# Neural-network predictions for real and hypothetical materials

AlAsSb (Sb fraction 0.0625)/Zn0.5625Cd0.4375Se0.75Te0.25 heterojunction, coherently strained to (001)-oriented GaAs | ML-HSE06 with spin–orbit coupling (remark: this method failed a lab check) | electron barrier from the first layer into the second -0.4 eV
Sr2CuO2I (No. 166) | ML-r2SCAN | energy of formation -2.1 eV per atom
(10-1)-oriented Ag3VNi surface (No. 11) | ML-r2SCAN | work function 4.2 eV
Si0.03125Ge0.96875/Al0.3125Ga0.6875As on GaAs(001) | ML-HSE06 with spin–orbit coupling (remark: this method failed a lab check) | hole barrier from the first layer into the second 0.8 eV
Ca12OsV7O32 (P1) | ML-HSE06 | electronic permittivity 3.6
La2SrO4 (No. 139) | ML-HSE06 | estimated band gap 3.7 eV
MnN (Cmcm), N migration by the interstitial mechanism, path: the easiest | ML-r2SCAN on a learned potential's paths | migration barrier 1.2 eV
hexagonal CuI (11-20) on top of SrIn2O4 (100) | ML-r2SCAN+rVV10 (remark: this method failed a lab check) | work of separation 0.8 J/m²